Approximate values from a learned model for real and hypothetical materials

compound & symmetry & method & result \\
\hline
Sr3Mg2Sn9 & Im-3m, no. 229 & ML-r2SCAN & estimated E_gap 0.0 eV \\
Ba2MnRhO6 & I4/mmm, no. 139 & ML-HSE06 & estimated E_gap 0.0 eV \\
Ba3CuZn3 & C2/m, no. 12 & ML-r2SCAN, quasi-harmonic to first order & direction-averaged linear expansion coefficient αL(300 K) computed with the r2SCAN functional 20 ppm/K \\
AgAl3As2Se2 & Fmm2, no. 42 & ML-r2SCAN & E_form -0.6 eV atom⁻¹ \\